compound & space group & case & theory & E_f [eV] \\
\hline
PdTaBO6 & P21/c, monoclinic & neutral O monovacancy, O-rich & ML-r²SCAN & 1.9 \\
sodium gallate & R-3m, rhombohedral & neutral Na monovacancy, Na-rich & ML-r²SCAN & 4.5 \\
In5Sn9Ge6Pt2Au3 & P42/mmc, tetragonal & neutral Sn monovacancy, Sn-rich & ML-LDA & 0.6 \\
LaPu2O6 & Cm & neutral O vacancy, O-rich & ML-r²SCAN & 3.2 \\
aluminum nitride & P63mc, hexagonal & neutral N monovacancy, N-rich & ML-r²SCAN & 6.5 \\
Y2IrInC & P4/mmm, tetragonal & neutral Y monovacancy, Y-rich & ML-r²SCAN & 3.4 \\
SrPd2Ag2 & Fddd, orthorhombic & neutral Ag monovacancy, Ag-rich & ML-r²SCAN & 0.7 \\
BaY2Si3O10 & P21/m, monoclinic & neutral O monovacancy, O-rich & ML-r²SCAN & 5.9 \\